About these data: all values are estimated by a machine-learned model of the named method and are neither calculated nor measured. Some random noise has been added.

What does ML-predicted r2SCAN+rVV10 give for the work of separation after relaxation of an interface holding 4.4e14 atoms/cm² of manganese between Rh(001) and LaScO3(100) (remark: this method failed a lab check: a work of adhesion's change between two substrates)? about 2.19 J m⁻².
This section concerns Sn(100) on Pd2Si(11-21) with 2.8 nitrogen atoms per square nanometre between them (remark: this method has passed no lab check, and failed one on pairs that react), whose relaxed work of separation (cost per unit area of detaching the film, with the impurity on the more favourable face) in ML-predicted r2SCAN+rVV10 is 2.1 J m⁻².
Checked the ML-predicted r²SCAN separation energy per unit area (after relaxation, impurity kept on the side that minimizes the energy) for the AgMg(110)/bixbyite-type In2O3(110) interface after the addition of chlorine impurities at 1.3e15 cm⁻² (remark: not checked against measurements) and got about 0.33 J m⁻².
If ML-predicted r2SCAN+rVV10 is used for the Cu(001)-on-VN(110) interface carrying hydrogen at 0.91 monolayer coverage (remark: this method has passed no lab check, and failed one on pairs that react), the resulting work of separation (relaxed separated slabs minus the joined interface, per unit area, with the impurity on its preferred side) is 1.6 J m⁻².
Note that the ML-predicted r2SCAN+rVV10 interfacial work of separation (both surfaces relaxed, impurity retained by the one that binds it more strongly) for an overlayer of Cd(0001) on CaO(110) with 8.0e14 atoms/cm² of carbon at the buried interface (remark: this method failed a lab check: a work of adhesion's change between two substrates) is 0.4 J m⁻².
Method: ML-predicted r2SCAN+rVV10; property: relaxed separation work (lower of the values for leaving the impurity on the film or on the substrate); structure: the Ta(110)/Ti-terminated Ti2AlN(0001) interface after the addition of manganese at an areal density of 6.5 nm^-2 (remark: this method has passed no lab check, and failed one on pairs that react); value: 4.5 J m⁻².
For the interface between Cu(111) and ZrO2-terminated BaZrO3(001) containing a sheet density of 1.0e15 sulfur atoms per cm² (remark: this method failed a lab check: a work of adhesion's change between two substrates), ML-predicted r2SCAN+rVV10 gives the relaxed work of adhesion as 0.66 J m⁻².
The ML-predicted r2SCAN+rVV10 prediction for the impurity-modified work of separation of an interface holding 8.1e14 atoms/cm² of hydrogen between Fe(110) and Ni2Si(210) (remark: this method has passed no lab check, and failed one on pairs that react) is 3.19 J m⁻².
